Rough figures, taken from calculations and perturbed at random.

For the (P_N + N_i) complex in gallium mononitride, approximate HSE06 gives the (+1/0) donor level above the valence band as 2.11 eV.
The entry for the (N_O + Ta_Sn) complex in rutile tin(IV) oxide (remark: N_O–Ta_Sn(+6) may not be converged; the host may rearrange around N_O–Ta_Sn(+6)) records the approximate r²SCAN (+6/+1) transition level above the valence band as about -0.4 eV.
The approximate HSE06 value of the (0/-2) transition level above the valence band for Y on Zr's site next to Y on Zr's site in HfZrO4 (Pc, an ordered alloy) is 0.87 eV.
We consider N on O's site next to Sr on Hf's site in HfZrO4 (Pc, an ordered alloy), for which the approximate r²SCAN (+2/+1) double donor level above the valence band is 1.0 eV.
Estimated (0/-1) acceptor level above the valence band for the (Sr_La + V_O) complex in rhombohedral perovskite lanthanum aluminum oxide (approximate HSE06): about 4.60 eV.
Approximate r²SCAN | the (N_O + Y_Hf) complex in hafnium zirconate (Pc, monoclinic, atomically ordered alloy) | (+3/+2) triple donor level above the valence band | about 0.70 eV
Modelling the (C_O + Hf_Al) complex in α-aluminium oxide with approximate HSE06, one finds that the (+3/+2) triple donor level above the valence band is 2.54 eV.
Approximate r²SCAN puts the (0/-1) acceptor level above the valence band for the (V_O + H_i) complex in monoclinic zirconium oxide (remark: the atom fills the vacancy) at about 3.8 eV.
